These calculated values have been blurred a little, so none is exact

{"formula": "4H-SiC", "sg": "P63mc", "case": "complex of carbon on the silicon site and a fluorine atom occupying a carbon site", "xc": "approximate HSE06", "equilibrium binding energy at the conduction band's bottom [eV]": 2.22}
{"formula": "monoclinic HfO2", "case": "C on O's site next to a vacancy of O", "xc": "approximate HSE06", "remark": "C_O–v_O(+8) may not be converged; the host may rearrange around C_O(+6); C_O(+6) may not be converged", "binding energy (attraction positive) for C_O(+6) + v_O(+2) → C_O–v_O(+8) [eV]": -2.17}